compound & symmetry & functional & product of resistivity and electron mean free path along the least favourable axis [×10⁻¹⁶ Ω m²] \\
\hline
Mg3B3C3Bi & R3 & ML-r2SCAN meta-GGA & 137 \\